Machine-learning estimates, not calculations

Calculations on the P4_2/mnm tin dioxide (100)/Pnma SrCaSi(001) interface with ML-predicted r2SCAN+rVV10 yield an interface separation energy of 2.4 J m⁻². Calculations on the P-3m1 platinum diselenide (0001)/I4/m Hf5Te4(110) interface with ML-predicted r2SCAN+rVV10 yield an interface separation energy of 0.7 J m⁻². Calculations on the C2/c Ta6S(001)/Pm-3n niobium-germanium(110) interface with ML-predicted r2SCAN+rVV10 yield an interface separation energy of 5.8 J m⁻². Calculations on the Fm-3m lead(100)/R-3c alumina(01-12) interface with ML-predicted r2SCAN+rVV10 (remark: this method failed a lab check: work of separation) yield an interface separation energy of 0.6 J m⁻². With ML-predicted r2SCAN+rVV10, we obtain for P63/mmc Tb(10-11) on R-3m RbLuO2(10-14) (remark: this method failed a lab check: work of separation) an interface separation energy of 1 J m⁻². With ML-predicted r2SCAN+rVV10, we obtain for the P4_2/nmc zirconia(101)/Imma zinc orthostannate (101) [spinel (111)] interface an interface separation energy of 1.2 J m⁻². Calculations on the titanium nitride (001)–palladium silicide (0001) interface with ML-predicted r2SCAN+rVV10 (remark: this method has passed no lab check, and failed one on pairs that react) yield a work of interfacial separation per unit area of 2 J m⁻². With ML-predicted r2SCAN+rVV10, we obtain for the I4/mmm Ca2ZnN2(001)/R-3 barium hexafluorostannate (10-10) interface an interface separation energy of 0.8 J m⁻².